Surrogate-model predictions

4H-carborundum, diffusion of the Na_Si-V_Si complex, -1 charge state by ML-r²SCAN -> migration barrier 4.28 eV
Al2O3 (C2/m), Ta migration by the vacancy mechanism, θ-phase, on Al's site, paired with a vacancy of Al, charge -1 by ML-HSE06 -> migration barrier 2.77 eV